Machine-learning estimates, not calculations

monoclinic HfO2 (space group P21/c, No. 14), Br–Fe complex (Br_O–Fe_Hf) by ML-estimated HSE -> E_bind for (Br_O-Fe_Hf)^+ formed from Br_O^+ + Fe_Hf^0 (positive if bound) 1.17 eV
c-BN, Ba–Re complex (Ba_B–Re_B) by ML-HSE -> E_bind for neutral defects (positive if bound) 3.1 eV
B4 ZnO, Li–Cu complex (Li_Zn–Cu_i) by ML-HSE -> E_bind for neutral defects (positive if bound) 3.46 eV
wurtzite GaN (space group P63mc, No. 186), C–Te complex (C_N–Te_N) by ML-predicted HSE -> E_bind for Fermi energy at the conduction band edge (positive if bound) 0.63 eV
InGaZnO4 (space group P2/m, No. 10), Br–Y complex (Br_O–Y_Ga), an ordered alloy by surrogate HSE -> E_bind for (Br_O-Y_Ga)^+ formed from Br_O^+ + Y_Ga^0 (positive if bound) 0.17 eV
4H-SiC (space group P63mc, No. 186), Bi–S complex (Bi_C–S_Si) by ML-HSE -> E_bind for (Bi_C-S_Si)^- formed from Bi_C^- + S_Si^0 (positive if bound) 1.69 eV
alpha-Al2O3 (space group R-3c), vacancy of Al next to interstitial Be by ML-HSE -> E_bind for Fermi energy at the valence band edge (positive if bound) 0.15 eV
HfZrO4 (space group Pc, No. 7), Cd–Mn complex (Cd_Zr–Mn_i), an ordered alloy by ML-estimated HSE -> E_bind for (Cd_Zr-Mn_i)^5+ formed from Cd_Zr^0 + Mn_i^5+ (positive if bound) 1.59 eV
3C-GaP, Re–C complex (Re_Ga–C_i) by ML-estimated HSE -> E_bind for (Re_Ga-C_i)^+ formed from Re_Ga^+ + C_i^0 (positive if bound) 1.09 eV
zinc blende InP, La–O complex (La_In–O_P) by surrogate HSE -> E_bind for (La_In-O_P)^+ formed from La_In^0 + O_P^+ (positive if bound) 0.71 eV
wurtzite AlN, Ti–Co complex (Ti_Al–Co_i) by ML-estimated HSE -> E_bind for (Ti_Al-Co_i)^0 formed from Ti_Al^0 + Co_i^0 (positive if bound) 1.15 eV
α-quartz SiO2 (space group P3221, No. 154), Te–Zr complex (Te_O–Zr_Si) by surrogate HSE -> E_bind for neutral defects (positive if bound) 0.49 eV
hexagonal La2O3 (space group P-3m1, No. 164), Ge–Be complex (Ge_La–Be_i) by ML-predicted HSE -> E_bind for (Ge_La-Be_i)^- formed from Ge_La^- + Be_i^0 (positive if bound) 1.19 eV
cubic GaAs, Cu–Mn complex (Cu_Ga–Mn_Ga) by estimated HSE -> E_bind for Fermi energy at mid-gap (positive if bound) -0.16 eV
wurtzite BeO (space group P63mc), In on Be's site next to Ti on Be's site by ML-HSE -> E_bind for (In_Be-Ti_Be)^- formed from In_Be^- + Ti_Be^0 (positive if bound) 1.28 eV
2H-MoS2 (space group P63/mmc), Cu on Mo's site next to W on Mo's site by surrogate HSE -> E_bind for neutral defects (positive if bound) -0.07 eV
MgO (space group Fm-3m, No. 225), Lu–vacancy complex (Lu_Mg–V_O) by surrogate HSE -> E_bind for (Lu_Mg-V_O)^+ formed from Lu_Mg^+ + V_O^0 (positive if bound) 0.11 eV
diamond cubic Si (space group Fd-3m), interstitial C next to interstitial Cu by ML-predicted HSE -> E_bind for Fermi energy at the conduction band edge (positive if bound) 1.61 eV
HfSiO4 (space group I41/amd), Be on Si's site next to Na on Si's site by ML-HSE -> E_bind for Fermi energy at the valence band edge (positive if bound) 1.17 eV
c-BAs, Y on B's site next to Zn on B's site by surrogate HSE -> E_bind for (Y_B-Zn_B)^+ formed from Y_B^0 + Zn_B^+ (positive if bound) 0.27 eV
2H-WSe2 (space group P63/mmc), Re on W's site next to Sr on W's site by ML-estimated HSE -> E_bind for (Re_W-Sr_W)^+ formed from Re_W^+ + Sr_W^0 (positive if bound) 0.4 eV
monoclinic ZrO2 (space group P21/c), Cl on O's site next to In on Zr's site by ML-HSE -> E_bind for (Cl_O-In_Zr)^4+ formed from Cl_O^3+ + In_Zr^+ (positive if bound) 1.16 eV
Si2N2O (space group Cmc21), Ga on N's site next to interstitial Fe by surrogate HSE -> E_bind for Fermi energy at the conduction band edge (positive if bound) 0.26 eV
β-Ga2O3, Y–O complex (Y_Ga–O_i) by ML-estimated HSE -> E_bind for (Y_Ga-O_i)^2+ formed from Y_Ga^0 + O_i^+ + h⁺ (positive if bound) 0.74 eV